Calculated results with some random noise added

{"compound": "β-Ga2O3", "system": "substitutional C on the O sublattice beside an Al_Ga substitution", "method": "approximate HSE06", "neutral-state association energy [eV]": -0.25}
{"compound": "periclase (MgO)", "system": "F_O-Ga_Mg complex", "method": "approximate HSE06", "reaction energy gain for F_O(+1) + Ga_Mg(-1) → F_O–Ga_Mg(0) [eV]": 1.62}
{"compound": "α-quartz SiO2", "system": "As on Si's site next to Mg on Si's site", "method": "approximate HSE06", "remark": "the host may rearrange around As_Si–Mg_Si(+1); the host may rearrange around Mg_Si(0)", "energy gain upon As_Si(+1) + Mg_Si(0) → As_Si–Mg_Si(+1) [eV]": 0.87}
{"compound": "bixbyite In2O3", "system": "one H atom in an interstitial position and N on the O sublattice on neighbouring sites", "method": "approximate HSE06", "binding energy (positive if they attract) (N_O(+2) + H_i(+1) → N_O–H_i(+3)) [eV]": -0.43}
{"compound": "diamond cubic Si", "space_group": "Fd-3m", "system": "nearest-neighbor pair of a Zn atom occupying a Si site and Bi replacing a Si atom", "method": "approximate HSE06", "binding energy of the 0 complex [eV]": 1.35}
{"compound": "3C-SiC", "space_group": "F-43m", "system": "O_C substitutional defect next to O at a site normally held by C", "method": "approximate HSE06", "complex binding energy, O_C(+2) + O_C(+2) → O_C–O_C(+4) [eV]": -1.84}
{"compound": "ferroelectric orthorhombic HfO2", "system": "La on Hf's site next to Si on Hf's site", "method": "approximate HSE06", "neutral complex dissociation energy [eV]": 1.47}
{"compound": "Ge-I", "system": "H_i defect next to the Bi_Ge substitutional defect", "method": "approximate HSE06", "binding energy of the pair in charge state 0 [eV]": 0.64}
{"compound": "theta-Al2O3", "space_group": "C2/m", "system": "Ga_Al-V_Al pair", "method": "approximate HSE06", "charge-conserving binding energy for Ga_Al(0) + v_Al(-2) → Ga_Al–v_Al(-2) [eV]": -0.13}
{"compound": "β-Si3N4", "system": "C_N-O_i complex", "method": "approximate HSE06", "complex binding energy, C_N(+1) + O_i(0) → C_N–O_i(+1) [eV]": 2.21}
{"compound": "2H-MoS2", "space_group": "P63/mmc", "system": "complex of N at a S site and N at a S site", "method": "approximate HSE06", "remark": "N_S–N_S(-2) has its parts in two layers", "binding energy (positive if they attract) (N_S(-1) + N_S(-1) → N_S–N_S(-2)) [eV]": -0.12}
{"compound": "cubic CaF2", "system": "H atom at an interstitial site beside Na in place of one Ca atom", "method": "approximate HSE06", "Fermi-level-dependent binding energy at the host's own trapped hole's level [eV]": 0.46}
{"compound": "wurtzite AlN", "system": "Zn occupying one Al site directly beside the Al vacancy", "method": "approximate HSE06", "remark": "Zn_Al–v_Al can rearrange into a lower defect; v_Al can rearrange into a lower defect", "reaction energy gain for Zn_Al(-1) + v_Al(0) → Zn_Al–v_Al(-1) [eV]": 0.1}
{"compound": "zinc-blende InP", "system": "first-neighbour pair formed by substitutional S on the P site and a vacancy left by a missing P atom", "method": "approximate HSE06", "remark": "the host may rearrange around S_P–v_P(0)", "binding energy, neutral complex from neutral partners [eV]": 0.42}
{"compound": "wurtzite GaN", "system": "Mn on the Ga site paired with a vacancy on the N site", "method": "approximate HSE06", "charge-conserving binding energy for Mn_Ga(+2) + v_N(+1) → Mn_Ga–v_N(+3) [eV]": 0.05}
{"compound": "InGaZnO4", "space_group": "P2/m", "system": "Li on Zn's site next to Sn on In's site, an ordered alloy", "method": "approximate HSE06", "binding energy (positive if they attract) (Fermi level at the conduction band's bottom) [eV]": 0.22}
{"compound": "Hf0.5Zr0.5O2 in hafnia's polar orthorhombic form, with Hf and Zr in alternate (001) planes", "system": "complex of W occupying one Hf site and the Sr-on-Hf substitution at nearest-neighbour separation", "method": "approximate HSE06", "remark": "the host may rearrange around Sr_Hf–W_Hf(+2)", "defect-pair binding energy for Sr_Hf(0) + W_Hf(+2) → Sr_Hf–W_Hf(+2) [eV]": 0.32}
{"compound": "hafnon, HfSiO4", "system": "N in place of one O atom next to Ti in place of one Hf atom", "method": "approximate HSE06", "binding energy of the complex formed via N_O(-1) + Ti_Hf(-2) → N_O–Ti_Hf(-3) [eV]": -0.89}
{"compound": "monoclinic ZrO2", "space_group": "P21/c", "system": "Ca on Zr's site next to Si on Zr's site", "method": "approximate HSE06", "remark": "the host may rearrange around Ca_Zr–Si_Zr(0); the host may rearrange around Ca_Zr(0)", "binding energy (positive if they attract) (Ca_Zr(0) + Si_Zr(0) → Ca_Zr–Si_Zr(0)) [eV]": 1.35}
{"compound": "In0.5Ga0.5As, with In and Ga in alternate (001) planes (the real alloy is mostly random)", "system": "Be on Ga's site next to Sn on In's site", "method": "approximate HSE06", "remark": "Be_Ga–Sn_In(0) can rearrange into a lower defect", "charge-neutral pair binding energy [eV]": 1.11}
{"compound": "zinc-blende GaSb", "space_group": "F-43m", "system": "nearest-neighbour pair of substitutional Si on the Sb site and the Zn_Ga substitutional defect", "method": "approximate HSE06", "fixed-charge binding energy for Si_Sb(-1) + Zn_Ga(-1) → Si_Sb–Zn_Ga(-2) [eV]": -0.53}
{"compound": "tetragonal SrTiO3", "system": "single O vacancy directly beside a single Mg atom replacing Ti", "method": "approximate HSE06", "remark": "sensitive to the host's soft mode; the perfect host can distort, which the reference lacks; the host may rearrange around Mg_Ti(0)", "binding energy in the neutral charge state [eV]": 5.78}
{"compound": "cubic BN", "system": "Be_B substitutional defect as a nearest neighbour of a single Mg atom replacing B", "method": "approximate HSE06", "pair binding energy (Be_B(-1) + Mg_B(-1) → Be_B–Mg_B(-2)) [eV]": -0.36}
{"compound": "zincite (ZnO)", "system": "complex of indium on the zinc site and sodium substituting for zinc", "method": "approximate HSE06", "remark": "a level of Na_Zn may be missing", "defect-pair binding energy for In_Zn(+1) + Na_Zn(-1) → In_Zn–Na_Zn(0) [eV]": 0.29}